According to ML-DD-RSH-CAM, a Sn_In center in CuInSnTe4 (copper indium tin telluride) in No. 15 (remark: further charges may be stable) has an ε(+/0) − E_v of 0.7 eV.
At the ML-hybrid DFT (HSE06) level, an Ag_Mg center in Mg7Be16N15 (magnesium beryllium nitride) in No. 162 (remark: further charges may be stable) shows an ε(+/0) − E_v of 0.3 eV.